Estimated by a model fitted to DFT

surrogate HSE06 gives Ga migration by the interstitial mechanism in CaF2 [Fm-3m] (fluorite-type, charge +3) a migration enthalpy of 1.83 eV.